Estimated by a model fitted to DFT

ML-estimated HSE predicts that the Zn_Ge-Cl_i complex in diamond-cubic germanium has a binding energy (> 0 is attractive) for neutral defects of 1.66 eV.
estimated HSE predicts that the Sr_Hf-K_i complex in HfO2 (hafnium(IV) oxide) [Pca21, no. 29] has a binding energy (> 0 is attractive) for Sr_Hf^+1 + K_i^+1 ⇌ (Sr_Hf-K_i)^+2 of 0.26 eV.
surrogate HSE predicts that vanadium (V, which isn't a vacancy) on Si's site next to a vacancy of Ge in zinc-blende SiGe [F-43m] (an ordered alloy) has a binding energy (> 0 is attractive) for E_F at midgap of 1.56 eV.
surrogate HSE gives the Sc_Ti-Sr_Ti complex in anatase (titanium(IV) oxide) a binding energy (> 0 is attractive) for E_F at the CBM of -0.21 eV.
ML-HSE predicts that the O_C-Sb_C complex in cubic diamond (carbon) has a binding energy (> 0 is attractive) for E_F at the VBM of 0.62 eV.
ML-predicted HSE gives Al on Si's site next to interstitial Cu in Si2N2O [Cmc21] a binding energy (> 0 is attractive) for Al_Si^-1 + Cu_i^-1 ⇌ (Al_Si-Cu_i)^-2 of -0.34 eV.
ML-HSE gives the Co_i-Fe_i complex in diamond cubic elemental silicon a binding energy (> 0 is attractive) for Co_i^0 + Fe_i^0 ⇌ (Co_i-Fe_i)^0 of 0.34 eV.
ML-HSE predicts that the I_O-Lu_Sn complex in rutile tin(IV) oxide has a binding energy (> 0 is attractive) for E_F at midgap of 0.79 eV.
surrogate HSE gives the Va_Hf-Be_i complex in HfZrO4 (hafnium zirconate) [Pc, no. 7] (compositionally ordered alloy) a binding energy (> 0 is attractive) for neutral defects of 8.22 eV.
ML-HSE gives the As_O-Hf_Zr complex in zircon-type ZrSiO4 a binding energy (> 0 is attractive) for As_O^+2 + Hf_Zr^0 ⇌ (As_O-Hf_Zr)^+2 of 0.33 eV.
surrogate HSE predicts that As on Ga's site next to Ti on Ga's site in zinc-blende GaAs [F-43m] has a binding energy (> 0 is attractive) for As_Ga^+2 + Ti_Ga^+1 ⇌ (As_Ga-Ti_Ga)^+3 of -0.54 eV.
ML-HSE gives the Al_In-S_O complex in cubic diindium trioxide a binding energy (> 0 is attractive) for Al_In^0 + S_O^+2 ⇌ (Al_In-S_O)^+2 of 0.76 eV.
ML-estimated HSE predicts that Ga on Se's site next to a vacancy of Zn in zinc-blende ZnSe [F-43m] has a binding energy (> 0 is attractive) for Ga_Se^+1 + Va_Zn^0 ⇌ (Ga_Se-Va_Zn)^+1 of 2.71 eV.
ML-estimated HSE gives N on O's site next to interstitial Cu in wurtzite ZnO [P63mc] a binding energy (> 0 is attractive) for neutral defects of 2.11 eV.
ML-predicted HSE predicts that the Si_Ga-C_i complex in wurtzite gallium mononitride [P63mc, no. 186] has a binding energy (> 0 is attractive) for Si_Ga^+1 + C_i^0 ⇌ (Si_Ga-C_i)^+1 of 0.4 eV.
estimated HSE predicts that the Ta_W-Ta_W complex in 2H-tungsten(IV) selenide has a binding energy (> 0 is attractive) for E_F at the CBM of -0.56 eV.